Machine-learning estimates, not calculations

| Formula | Case | Theory | Binding energy (positive if they attract) (Fermi level at mid-gap) [eV] |
|---|---|---|---|
| SiGe, ordered as zinc blende (the real alloy is random) | Li_i defect immediately neighbouring a vacancy left by a missing Ge atom | ML-HSE06 | 1.24 |